According to ML-DFT-r2SCAN, the crystalline Ta3YN4/HfO2 interface (remark: a learned potential made the glass; this method failed a lab check) has an effective work function (EWF) of 3.72 eV.